Pb3GeS4 [Pmn2_1] by ML-r2SCAN+rVV10 shifted to the HSE06 gap => absorption threshold for vertical transitions at α = 10 μm⁻¹ 2.17 eV
Ra2BaF11 [Cmmm] by ML-r2SCAN shifted to the HSE06 gap => absorption threshold for vertical transitions at α = 10 μm⁻¹ 3.41 eV
C5H8O5Mg [P2_1/c] by ML-r2SCAN+rVV10 shifted to the HSE06 gap => absorption threshold for vertical transitions at α = 10 μm⁻¹ 6.71 eV
C34H22N2O6 [P-1] by ML-r2SCAN+rVV10 shifted to the HSE06 gap => absorption threshold for vertical transitions at α = 10 μm⁻¹ 3.24 eV
helvite (Mn4Be3Si3O12S) by ML-r2SCAN+U shifted to the HSE06 gap => absorption threshold for vertical transitions at α = 10 μm⁻¹ 6.05 eV
ZnNiTiO9P2 [P-1] by ML-r2SCAN+U shifted to the HSE06 gap => absorption threshold for vertical transitions at α = 10 μm⁻¹ 4.90 eV
C15H9BTa2O3 [P-1] by ML-r2SCAN+rVV10 shifted to the HSE06 gap => absorption threshold for vertical transitions at α = 10 μm⁻¹ 3.54 eV
SrAg2(SeO3)2 [C2/m] by ML-r2SCAN shifted to the HSE06 gap => absorption threshold for vertical transitions at α = 10 μm⁻¹ 4.75 eV
C4H7BrINS2 [Cc] by ML-r2SCAN+rVV10 shifted to the HSE06 gap => absorption threshold for vertical transitions at α = 10 μm⁻¹ 3.68 eV
K2P7I11 [P-1] by ML-r2SCAN shifted to the HSE06 gap + SOC => absorption threshold for vertical transitions at α = 10 μm⁻¹ 2.66 eV
NpK7Si2NO9 [P2_1] by ML-r2SCAN shifted to the HSE06 gap => absorption threshold for vertical transitions at α = 10 μm⁻¹ 5.55 eV
C15H16Cl4S2Ni [C2/c] by ML-r2SCAN+rVV10 shifted to the HSE06 gap => absorption threshold for vertical transitions at α = 10 μm⁻¹ 4.83 eV